compound	functional	remark	effective work function of the metal on the dielectric [eV]
largely disordered NbTl deposited on amorphous Al2O3	ML-r2SCAN meta-GGA	a learned potential made the glass; this method failed a lab check	4.00
crystalline WGaN2 deposited on amorphous HfO2	ML-r2SCAN meta-GGA	a learned potential made the glass; this method failed a lab check	4.21